ML estimates for known or invented materials.

compound & symmetry & case & method & electron effective mass m* [m0] \\
\hline
monoclinic AlIn$_{2}$Ag$_{3}$O$_{6}$ & C2/m & - & ML-r²SCAN & 0.39 \\
monoclinic Zn$_{2}$MoO$_{7}$Se & P2$_{1}$ & - & ML-r²SCAN & 4.5 \\
orthorhombic C$_{2}$H$_{4}$Cl$_{2}$ & Pnma & - & ML-r2SCAN+rVV10 & 1.88 \\
monoclinic N$_{10}$H$_{16}$O$_{2}$ & P2$_{1}$ & - & ML-r2SCAN+rVV10 & 5.1 \\
monoclinic Ag$_{2}$Ta$_{6}$GdLaO$_{19}$ & Cc & - & ML-r²SCAN & 1.09 \\
triclinic ErRbAs$_{2}$Te$_{6}$ & P$\bar{1}$ & - & ML-r²SCAN & 0.49 \\
orthorhombic K$_{2}$AsH$_{2}$Cl$_{2}$ & Cmmm & - & ML-r2SCAN+rVV10 & 0.69 \\
monoclinic Y$_{2}$CeCs$_{3}$S$_{6}$ & C2/m & - & ML-r2SCAN+rVV10 & 0.63 \\
orthorhombic Mg$_{4}$Hf$_{2}$Ge$_{6}$S$_{5}$O$_{15}$ & Cmcm & - & ML-HSE06 with spin-orbit coupling where it matters, over all directions & 0.52 \\
SrNpBr6 & R-3 & - & ML-r2SCAN+rVV10 & 16.4 \\
monoclinic CaP$_{2}$S$_{6}$ & Cc & - & ML-r²SCAN & 2.22 \\
orthorhombic InGa$_{2}$As$_{3}$ & Imm2 & carriers: electrons & ML-HSE06 with spin-orbit coupling where it matters, over all directions & 0.056 \\
KB15N15(N3) & Pm & - & ML-r2SCAN+rVV10 & 1.00 \\
AgVO2F2 & Pnnm & - & ML-r²SCAN & 4.6 \\
Cs3NaSe2 & Ibam & - & ML-r2SCAN+rVV10 & 0.31 \\
tetragonal Be$_{4}$Mg$_{4}$Se$_{7}$O & I$\bar{4}$2d & - & ML-r²SCAN & 0.36 \\
monoclinic Mg$_{2}$Si$_{5}$O$_{12}$ & P2/c & - & ML-r²SCAN & 0.51 \\
monoclinic AcLaK$_{2}$O$_{4}$ & P2/m & - & ML-r²SCAN & 0.64 \\
monoclinic SiTc$_{6}$Ni$_{4}$O$_{28}$ & C2/m & - & ML-r2SCAN+U & 12.0 \\
tetragonal Nd(HCO$_{2}$)(SO$_{4}$)·H$_{2}$O & P4$_{1}$ & - & ML-r2SCAN+rVV10 & 7.3 \\
orthorhombic OsF$_{2}$ & Pnnm & - & ML-r²SCAN & 1.65 \\
rhombohedral Zn$_{3}$Rh$_{2}$Se$_{6}$O$_{18}$ & R$\bar{3}$c & - & ML-r²SCAN & 2.8 \\
triclinic N$_{44}$H$_{26}$ & P$\bar{1}$ & - & ML-r2SCAN+rVV10 & 15.3 \\
TeO3 & Pm-3m & - & ML-r²SCAN & 0.239 \\
orthorhombic ClH6LiN2S2Th & Pmn2_1 & - & ML-r2SCAN+rVV10 & 4.5 \\
Au2Al2Te3S & C2 & - & ML-r²SCAN & 0.238 \\
orthorhombic AuRb$_{3}$I$_{2}$ & Immm & - & ML-r2SCAN+rVV10 & 0.77 \\
monoclinic NiLi$_{3}$N$_{6}$ & P2$_{1}$/c & - & ML-r2SCAN+U & 2.45 \\
orthorhombic MgNaK$_{2}$Cl$_{5}$ & Cmc2$_{1}$ & - & ML-r2SCAN+rVV10 & 0.46 \\
monoclinic CaHCl$_{2}$ & C2/m & - & ML-r2SCAN+rVV10 & 1.26 \\
C4H8BF4KO & P21/c & - & ML-r2SCAN+rVV10 & 1.46 \\
triclinic In$_{10}$H$_{16}$Ag$_{2}$I$_{4}$N$_{4}$ & P$\bar{1}$ & - & ML-r2SCAN+rVV10 & 0.33 \\